Estimated by a model fitted to DFT

surrogate HSE06 predicts that the (Al_Ti + Ni_i) complex in anatase (TiO2) (remark: shallow levels aren't counted) has a charge-state transition level (0/1−) referenced to the VBM of 3.41 eV.
ML-estimated HSE06 predicts that Ni on Mo's site next to P on Mo's site in 2H-MoS2 in P63/mmc (remark: shallow levels aren't counted) has a charge-state transition level (0/1−) referenced to the VBM of 0.28 eV.